Estimates from a network trained on simulations (not first-principles results):

Q: What does ML-r²SCAN+rVV10 give for P63/mmc Cr2AlC(0001) on P63/mmc AgCoO2(0001) (remark: this method failed a lab check)?
A: The work of separation is 2.64 J/m².

Q: What does ML-r2SCAN give for the (101) face of orthorhombic Au1 Y1 in No. 63?
A: The work function is 3.41 eV.

Task: estimate the ML-r²SCAN+rVV10 result for trigonal Au1 Nb2 S4 in No. 156.
Answer: bulk modulus 69 GPa

Q: What does ML-r2SCAN give for the (100) surface of BaCa2N2 in I4/mcm?
A: The ionization potential is 1.94 eV.

Q: What does ML-r²SCAN, quasi-harmonic to first order give for tetragonal N5 Sc4 in No. 87?
A: The mean linear thermal expansion at 300 K by r2SCAN is 9.1 10⁻⁶/K.

Q: What does ML-r²SCAN+rVV10 with HSE06 band edges give for a germanium vacancy defect in monoclinic Ge1 Sc2 Te4 in No. 12 (remark: further charges may be stable)?
A: The transition level above valence band (0/-1) is 0.02 eV.

Task: estimate the ML-r²SCAN+rVV10 result for tetragonal ordered Cs₀.₅Rb₀.₂₅Na₀.₂₅CaSb in No. 99.
Answer: mean electron effective mass 0.55 electron masses

Q: What does ML-r2SCAN give for monoclinic Ba2 Co2 Pd1 in No. 12?
A: The plasma frequency is 1.86 eV.

Q: What does ML-HSE06 + SOC give for InAs0.5P0.5/In0.5625Ga0.4375As0.75Sb0.25 on GaSb(001) (remark: this method failed a lab check)?
A: The hole barrier from the first layer into the second is -0.37 eV.

Task: estimate the ML-r²SCAN with HSE06 band edges result for boron substituting for magnesium in hexagonal MgO (magnesium oxide) in No. 186 (in the growth environment that most promotes this defect) (remark: further charges may be stable).
Answer: formation energy with Fermi level in mid gap 0.19 eV

Q: What does ML-r²SCAN+rVV10 give for the (210) face of cubic In5 S6 Se2 in No. 212?
A: The surface energy is 0.43 J/m².

Task: estimate the ML-r2SCAN result for the (311) face of orthorhombic Ga2 Sn1 Tc1 in No. 64.
Answer: work function 4.36 eV